## K3CuNi2F9 (P4/mmm)
ML-r2SCAN+U shifted to the HSE06 gap results
birefringence in the long-wavelength limit: 0.0176

## LaY3(BO3)4 (#155)
ML-r2SCAN shifted to the HSE06 gap results
birefringence in the long-wavelength limit: 0.052

## Mn2PuS6 (#5)
ML-r2SCAN+U shifted to the HSE06 gap results
birefringence in the long-wavelength limit: 0.60

## Li3Lu2ScSn3Se9 (#2)
ML-r2SCAN+rVV10 shifted to the HSE06 gap results
birefringence in the long-wavelength limit: 0.200

## KSrInCl6 (#163)
ML-r2SCAN+rVV10 shifted to the HSE06 gap results
birefringence in the long-wavelength limit: 0.0134

## Ag3GaI4 (#63)
ML-r2SCAN shifted to the HSE06 gap results
birefringence in the long-wavelength limit: 0.050

## KAsO2NH (R-3)
ML-r2SCAN shifted to the HSE06 gap results
birefringence in the long-wavelength limit: 0.030

## Bi3YS6 (#11)
ML-r2SCAN+rVV10 shifted to the HSE06 gap results
birefringence in the long-wavelength limit: 0.101

## Sr2LaPaBi4 (#10)
ML-r2SCAN+rVV10 shifted to the HSE06 gap results
birefringence in the long-wavelength limit: 0.42

## C8H8Ag2Cl6O7S (Cc)
ML-r2SCAN+rVV10 shifted to the HSE06 gap results
birefringence in the long-wavelength limit: 0.111

## NOAtF4 (#108)
ML-r2SCAN+rVV10 shifted to the HSE06 gap results
birefringence in the long-wavelength limit: 0.34

## Tl3Sb2InTe6 (#12)
ML-r2SCAN+rVV10 shifted to the HSE06 gap results
birefringence in the long-wavelength limit: 0.108

## Mg6Ir(BN2)2N3 (#146)
ML-r2SCAN shifted to the HSE06 gap results
birefringence in the long-wavelength limit: 0.180

## DyNiH9C9O11 (#2)
ML-r2SCAN+rVV10 shifted to the HSE06 gap results
birefringence in the long-wavelength limit: 0.241

## Ba3Zn4Co8O15 (#36)
ML-r2SCAN shifted to the HSE06 gap results
birefringence in the long-wavelength limit: 0.0214

## CeHf7O16 (#1)
ML-r2SCAN shifted to the HSE06 gap results
birefringence in the long-wavelength limit: 0.038

## KSrSbCl6 (P312)
ML-r2SCAN shifted to the HSE06 gap+SOC results
birefringence in the long-wavelength limit: 0.0224

## ZnBaPb2N4 (#82)
ML-r2SCAN shifted to the HSE06 gap results
birefringence in the long-wavelength limit: 0.151

## CsTlPu2Cl8 (P2/m)
ML-r2SCAN+rVV10 shifted to the HSE06 gap results
birefringence in the long-wavelength limit: 0.056

## K3Al2(AsO4)3 (C2/c)
ML-r2SCAN shifted to the HSE06 gap+SOC results
birefringence in the long-wavelength limit: 0.0170

## Bi2Co2ZrO4Se2 (#139)
ML-r2SCAN shifted to the HSE06 gap+SOC results
birefringence in the long-wavelength limit: 0.186

## RbSiC2 (P4/mmm)
ML-r2SCAN shifted to the HSE06 gap results
birefringence in the long-wavelength limit: 0.75

## CuYSnS3 (#62)
ML-r2SCAN shifted to the HSE06 gap results
birefringence in the long-wavelength limit: 0.095

## C7H9Cl4Pb2NO (P-1)
ML-r2SCAN+rVV10 shifted to the HSE06 gap results
birefringence in the long-wavelength limit: 0.153